# Estimates from a network trained on simulations for real and hypothetical materials (not first-principles results)

Q: What does ML-DFT (r2SCAN) give for Al2GeO5 (space group C2) (at 300 K)?
A: The isotopically pure lattice thermal conductivity is 19.4 W/m·K.

Q: What does ML-r²SCAN with HSE06 band edges give for a Mg_Sc center in scandium orthovanadate (space group Cmcm, #63) (in the growth that favours it most) (remark: further charges may be stable)?
A: The ΔHf (EF = E_VBM + Eg/2) is 0.65 eV.

Task: estimate the ML-hybrid DFT (HSE06) result for InP2C2F9 (space group R-3m, #166).
Answer: predicted band gap 5.98 eV

Q: What does ML-r²SCAN with HSE06 band edges give for F on O's site in Ba2ZrO4 (space group I4/mmm) (remark: further charges may be stable)?
A: The ε(+/0) − Ev is 4.63 eV.

Q: What does ML-DFT (r2SCAN) give for BaCa3Al8 (space group R3m, #160)?
A: The ΔEf is -0.30 eV atom⁻¹.

Task: estimate the ML-DFT (r2SCAN) result for TaZr6W5 (space group Cmmm).
Answer: shear modulus 40.7 GPa

Task: estimate the ML-DFT (r2SCAN) result for Bi/N site exchange in BiNO4 (space group P-1, #2) (charge: 0).
Answer: site-exchange energy for two neighboring atoms 3.67 eV

Task: estimate the ML-r²SCAN+rVV10 result for Fm-3m CaTe(100) on Fm-3m TaC(100) (remark: this method failed a lab check).
Answer: ideal work of separation 0.68 J m⁻²

Q: What does ML-DFT (r2SCAN) give for Hf5Mg5Sc4Rh6 (space group P4/mmm, #123)?
A: The ΔEf is -0.57 eV atom⁻¹.

Task: estimate the ML-HSE06 + SOC result for the Si0.59375Ge0.40625/Ge heterojunction, pseudomorphic on InP(001) (remark: this method failed a lab check).
Answer: valence band offset of Si0.59375Ge0.40625 with respect to Ge -0.31 eV

Q: What does ML-DFT (r2SCAN) give for CaAg/Ge (110)?
A: The interfacial energy σ is -0.48 J m⁻².

Task: estimate the ML-r²SCAN+rVV10, averaged at 300 K result for Na2Mo2O5(SeO3)2 (space group C2/c, #15).
Answer: ⟨mh*⟩ 4.2 m_0

Task: estimate the ML-DFT (r2SCAN) result for a-In0.49Sn0.33Zr0.1Al0.08O1.715 (remark: a learned potential made the glass).
Answer: static dielectric constant 15.8

Q: What does ML-DFT (r2SCAN) give for Ac6ThZrOs4N4 (space group P21/m, #11)?
A: The ΔEf is -0.82 eV atom⁻¹.

Q: What does ML-DFT (r2SCAN) give for Ba2Mg5Ag5 (space group R3m, #160)?
A: The bulk resistivity at room temperature is 34.8 uOhm cm.

Q: What does ML-DFT (LDA) give for In8Ga2Sn (space group C2/m, #12)?
A: The shear modulus is 8.7 GPa.

Q: What does ML-r²SCAN with HSE06's shift give for a-Si0.58Al0.3Hf0.12OxNy (N/(N+O) = 0.33) (remark: a learned potential made the glass; this method failed a lab check)?
A: The predicted Tauc gap energy ET is 4.63 eV.

Task: estimate the ML-RPBE result for the (0001) Y4Co4Sn6Ge9 surface (space group P-6m2, #187).
Answer: RPBE adsorption energy of O 0.45 eV

Q: What does ML-r²SCAN+rVV10 give for C11H14Ag4 (space group C2/c, #15)?
A: The predicted band gap is 2.46 eV.

Task: estimate the ML-r²SCAN+rVV10 result for Fm-3m Li2Se(110) on F-43m InAs(110) (remark: this method failed a lab check).
Answer: ideal work of separation 0.97 J m⁻²

Q: What does ML-GW (G0W0 from r²SCAN) give for Na2BaCl4 (space group Pbam, #55)?
A: The predicted band gap is 8.11 eV.

Task: estimate the ML-r²SCANh result for bismuth orthotantalate (space group P2/c, #13).
Answer: static dielectric constant ε0 49.0

Q: What does ML-r²SCAN+rVV10 give for the SnSe monolayer/WSi2 (110) interface?
A: The work per unit area to rigidly separate the interface is 1.54 J m⁻².

Q: What does an ML model of a dielectric-dependent hybrid + SOC give for β-Sc0.25In0.25Ga1.5O3/β-Ga2O3 on β-Al0.75In0.25GaO3(−201) (remark: this method failed a lab check)?
A: The valence band offset of β-Sc0.25In0.25Ga1.5O3 with respect to β-Ga2O3 is 0.13 eV.